{"compound": "SiTeSe", "space_group": "Cc", "method": "ML-r2SCAN+rVV10", "predicted bandgap energy [eV]": 1.7}
{"compound": "V₆SiAs", "space_group": "Pm3̄, no. 200", "method": "ML-r2SCAN", "predicted bandgap energy [eV]": 0.0}
{"compound": "NH₄BeF₃", "space_group": "P2₁/c, no. 14", "method": "ML-r2SCAN+rVV10", "predicted bandgap energy [eV]": 7.6}
{"compound": "TiGe₃₉C₄₀", "space_group": "Cm, no. 8", "method": "ML-r2SCAN", "predicted bandgap energy [eV]": 1.9}